Q: What does ML-r²SCAN with HSE06's shift give for amorphous Hf27Ta27La23Zr23 oxide (remark: a learned potential made the glass; this method failed a lab check)?
A: The estimated Tauc-plot optical bandgap is 5.04 eV.

Task: estimate the ML-r²SCAN with HSE06's shift result for amorphous In39S23Ge12Se26 (remark: a learned potential made the glass; this method failed a lab check).
Answer: estimated Tauc-plot optical bandgap 0.78 eV

Task: estimate the ML-r²SCAN with HSE06's shift result for a-Ga–Ge–Si (23 at.% Ga, 15 at.% Ge and 62 at.% Si) (remark: a learned potential made the glass; this method failed a lab check).
Answer: estimated Tauc-plot optical bandgap 1.16 eV

Task: estimate the ML-r²SCAN with HSE06's shift result for a-Ge–Te–Se (24 at.% Ge, 3 at.% Te and 73 at.% Se) (remark: a learned potential made the glass; this method failed a lab check).
Answer: estimated Tauc-plot optical bandgap 1.68 eV

Task: estimate the ML-r²SCAN with HSE06's shift result for amorphous La76Nb19Sr5 oxide (remark: a learned potential made the glass; this method failed a lab check).
Answer: estimated Tauc-plot optical bandgap 4.65 eV

Q: What does ML-r²SCAN with HSE06's shift give for a-HfSiLaOx (Hf:Si:La = 57:36:7) (remark: a learned potential made the glass; this method failed a lab check)?
A: The estimated Tauc-plot optical bandgap is 5.87 eV.

Q: What does ML-r²SCAN with HSE06's shift give for amorphous Nb40Te60 (remark: a learned potential made the glass; this method failed a lab check)?
A: The estimated Tauc-plot optical bandgap is 1.47 eV.

Task: estimate the ML-r²SCAN with HSE06's shift result for a-AlSrZrSiOx (Al:Sr:Zr:Si = 56:25:14:5) (remark: a learned potential made the glass; this method failed a lab check).
Answer: estimated Tauc-plot optical bandgap 5.64 eV

Q: What does ML-r²SCAN with HSE06's shift give for a-Si-B-O-N (cation ratio Si:B = 94:6, N/(N+O) = 0.15) (remark: a learned potential made the glass; this method failed a lab check)?
A: The estimated Tauc-plot optical bandgap is 6.11 eV.

Q: What does ML-r²SCAN with HSE06's shift give for a-Ge-Mg-O-N (cation ratio Ge:Mg = 91:9, N/(N+O) = 0.73) (remark: a learned potential made the glass; this method failed a lab check)?
A: The estimated Tauc-plot optical bandgap is 3.18 eV.

Task: estimate the ML-r²SCAN with HSE06's shift result for a-BSiLaOx (B:Si:La = 80:15:5) (remark: a learned potential made the glass; this method failed a lab check).
Answer: estimated Tauc-plot optical bandgap 7.17 eV

Task: estimate the ML-r²SCAN with HSE06's shift result for amorphous Zn31Sn11Se58 (remark: a learned potential made the glass; this method failed a lab check).
Answer: estimated Tauc-plot optical bandgap 1.40 eV

Q: What does ML-r²SCAN with HSE06's shift give for a-BKSiOx (B:K:Si = 61:22:17) (remark: a learned potential made the glass; this method failed a lab check)?
A: The estimated Tauc-plot optical bandgap is 6.99 eV.

Task: estimate the ML-r²SCAN with HSE06's shift result for a-Ge–As–Te (26 at.% Ge, 12 at.% As and 62 at.% Te) (remark: a learned potential made the glass; this method failed a lab check).
Answer: estimated Tauc-plot optical bandgap 0.59 eV

Task: estimate the ML-r²SCAN with HSE06's shift result for amorphous Nb oxynitride with 80% N (remark: a learned potential made the glass; this method failed a lab check).
Answer: estimated Tauc-plot optical bandgap 2.70 eV

Task: estimate the ML-r²SCAN with HSE06's shift result for a-Ge–Te–Se (18 at.% Ge, 52 at.% Te and 30 at.% Se) (remark: a learned potential made the glass; this method failed a lab check).
Answer: estimated Tauc-plot optical bandgap 0.87 eV

Q: What does ML-r²SCAN with HSE06's shift give for a-W–As–Te–S (34 at.% W, 14 at.% As, 43 at.% Te and 9 at.% S) (remark: a learned potential made the glass; this method failed a lab check)?
A: The estimated Tauc-plot optical bandgap is 1.41 eV.

Task: estimate the ML-r²SCAN with HSE06's shift result for amorphous Ta62Ge20Si18 oxide (remark: a learned potential made the glass; this method failed a lab check).
Answer: estimated Tauc-plot optical bandgap 4.95 eV

Q: What does ML-r²SCAN with HSE06's shift give for amorphous Si40Se49S11 (remark: a learned potential made the glass; this method failed a lab check)?
A: The estimated Tauc-plot optical bandgap is 2.46 eV.

Q: What does ML-r²SCAN with HSE06's shift give for a-TaZnLaGaOx (Ta:Zn:La:Ga = 47:31:14:8) (remark: a learned potential made the glass; this method failed a lab check)?
A: The estimated Tauc-plot optical bandgap is 4.79 eV.

Q: What does ML-r²SCAN with HSE06's shift give for amorphous Ge81Zn12Si7 oxide (remark: a learned potential made the glass; this method failed a lab check)?
A: The estimated Tauc-plot optical bandgap is 4.46 eV.

Q: What does ML-r²SCAN with HSE06's shift give for a-AlLaSiOx (Al:La:Si = 58:25:17) (remark: a learned potential made the glass; this method failed a lab check)?
A: The estimated Tauc-plot optical bandgap is 6.30 eV.

Task: estimate the ML-r²SCAN with HSE06's shift result for a-TiScSrOx (Ti:Sc:Sr = 81:12:7) (remark: a learned potential made the glass; this method failed a lab check).
Answer: estimated Tauc-plot optical bandgap 4.13 eV

Task: estimate the ML-r²SCAN with HSE06's shift result for a-Ag–Te–Se (43 at.% Ag, 44 at.% Te and 13 at.% Se) (remark: a learned potential made the glass; this method failed a lab check).
Answer: estimated Tauc-plot optical bandgap 0.62 eV